# Output of a DFT surrogate for known or invented materials (not first-principles results)

formula & symmetry & method & fraction of incident sunlight absorbed by an opaque specimen [%] \\
\hline
rhombohedral Rh$_{12}$Ag$_{2}$ScHf$_{15}$ & #146 & ML-r²SCAN & 43.0 \\